Formula  Method  Remark  Work of separation [J/m²]
CuC2NH2Br (2L)  ML-r2SCAN+rVV10  this method failed a lab check  0.269